Output of a DFT surrogate for real and hypothetical materials (not calculations).

ML-r2SCAN+rVV10 run on MgLa2Te4 in I-42d, at 300 K finished: κ_lat without phonon-isotope scattering = 0.91 W/m-K
ML-r2SCAN+rVV10 run on SnSrTe2 in P-1 finished: κ_L (avg., isotopically pure, 300 K, r2SCAN-BTE) = 1.09 W/m-K
ML-r2SCAN+rVV10 run on Sr3SbP in Pmmn, at 300 K finished: κ_lat without phonon-isotope scattering = 1.12 W/m-K
ML-r²SCAN run on BaSr3V4Cu4S12 in P-1, at 300 K finished: κ_lat without phonon-isotope scattering = 0.86 W/m-K
ML-r2SCAN+rVV10 run on WPdF6 in P-1, evaluated at temperature T = 300 K finished: κ_lat without phonon-isotope scattering = 3.13 W/m-K
ML-r²SCAN run on Zn3LiKO4 in Cm, evaluated at temperature T = 300 K finished: κ_lat without phonon-isotope scattering = 4.1 W/m-K
ML-r²SCAN run on hafnium germanate in I4_1/amd, evaluated at temperature T = 300 K finished: κ_lat without phonon-isotope scattering = 13.0 W/m-K
ML-r2SCAN+rVV10 run on PrNaTeO in C2/c finished: κ_L (avg., isotopically pure, 300 K, r2SCAN-BTE) = 2.70 W/m-K
ML-r²SCAN run on Sr4Ba2O9 in P2_1/c, evaluated at temperature T = 300 K finished: κ_lat without phonon-isotope scattering = 1.45 W/m-K
ML-r²SCAN run on strontium gadolinium tantalate in P2_1, evaluated at temperature T = 300 K finished: κ_lat without phonon-isotope scattering = 2.32 W/m-K
ML-r²SCAN run on Sc12BaGe11O40 in C2/m, temperature: 300 finished: κ_L (avg., isotopically pure, 300 K, r2SCAN-BTE) = 5.5 W/m-K
ML-r²SCAN run on AgBiCu2F8 in I422, at 300 K finished: κ_lat without phonon-isotope scattering = 1.29 W/m-K
ML-r²SCAN run on BiSc3O7 in P1 finished: κ_L (avg., isotopically pure, 300 K, r2SCAN-BTE) = 4.8 W/m-K
ML-r2SCAN+U run on Mg2FeO3 in Immm, at 300 K finished: κ_lat without phonon-isotope scattering = 22.4 W/m-K
ML-r²SCAN run on ZrCrSb2O8 in I-4m2, evaluated at temperature T = 300 K finished: κ_lat without phonon-isotope scattering = 8.3 W/m-K
ML-r2SCAN+D4 run on Al4O3(AsO4)2 in R32, temperature: 300 finished: κ_L (avg., isotopically pure, 300 K, r2SCAN-BTE) = 11.9 W/m-K
ML-r2SCAN+U run on WMnCrO6 in P-31c, evaluated at temperature T = 300 K finished: κ_lat without phonon-isotope scattering = 8.5 W/m-K
ML-r2SCAN+rVV10 run on CdZnTeSe in Cc, at 300 K finished: κ_lat without phonon-isotope scattering = 5.0 W/m-K
ML-r2SCAN+rVV10 run on Ga2InAs3 in Cmc2_1, temperature: 300 finished: κ_L (avg., isotopically pure, 300 K, r2SCAN-BTE) = 18.6 W/m-K
ML-r²SCAN run on Cu2SiF8 in C2/m, evaluated at temperature T = 300 K finished: κ_lat without phonon-isotope scattering = 2.54 W/m-K
ML-r2SCAN+U+rVV10 run on Cs3Ta2Cl9 in P63/mmc, at 300 K finished: κ_lat without phonon-isotope scattering = 0.56 W/m-K
ML-r2SCAN+U run on Ni2SrF6 in P-31m, evaluated at temperature T = 300 K finished: κ_lat without phonon-isotope scattering = 5.1 W/m-K
ML-r2SCAN+rVV10 run on Zn3CdSe4 in P2_1, evaluated at temperature T = 300 K finished: κ_lat without phonon-isotope scattering = 6.8 W/m-K
ML-r2SCAN+rVV10 run on InAlTe3 in P21/c, at 300 K finished: κ_lat without phonon-isotope scattering = 0.87 W/m-K
ML-r2SCAN+rVV10 run on wurtz-stannite SnMnAg2S4 finished: κ_L (avg., isotopically pure, 300 K, r2SCAN-BTE) = 0.91 W/m-K
ML-r2SCAN+rVV10 run on Ca3H4O in Cmcm finished: κ_L (avg., isotopically pure, 300 K, r2SCAN-BTE) = 10.2 W/m-K
ML-r²SCAN run on Rb2GeF6 in P4/mmm, at 300 K finished: κ_lat without phonon-isotope scattering = 1.01 W/m-K
ML-r2SCAN+U run on Pa3NpCs8Cl16F8 in Pc, evaluated at temperature T = 300 K finished: κ_lat without phonon-isotope scattering = 0.36 W/m-K
ML-r2SCAN+rVV10 run on K2SiS4 in C2/c, evaluated at temperature T = 300 K finished: κ_lat without phonon-isotope scattering = 0.78 W/m-K
ML-r²SCAN run on Co2ScO4 in C2/m, temperature: 300 finished: κ_L (avg., isotopically pure, 300 K, r2SCAN-BTE) = 22.5 W/m-K
ML-r²SCAN run on Na3AsSe2S2 in Fmm2, evaluated at temperature T = 300 K finished: κ_lat without phonon-isotope scattering = 0.63 W/m-K
ML-r²SCAN run on ZrZnLa2O6 in P2, temperature: 300 finished: κ_L (avg., isotopically pure, 300 K, r2SCAN-BTE) = 2.43 W/m-K